Estimated by a model fitted to DFT

monoclinic HfO2 (P21/c, monoclinic), N_{O}-N_{O} pair
functional: ML-estimated HSE06
remark: shallow levels aren't counted
(+4/+3) defect level above the top of the valence band: 1.28 eV

w-AlN, Sr_{Al}-Cl_{i} pair
functional: ML-predicted HSE06
remark: shallow levels aren't counted
(-1/-2) defect level above the top of the valence band: 3.75 eV

cubic In2O3, Be_{In}-O_{i} pair
functional: ML-predicted HSE06
remark: shallow levels aren't counted
(+2/+1) defect level above the top of the valence band: 0.49 eV

rutile GeO2 (P42/mnm), Na on Ge's site next to a vacancy of O
functional: surrogate HSE06
remark: shallow levels aren't counted
(+1/0) defect level above the top of the valence band: 0.71 eV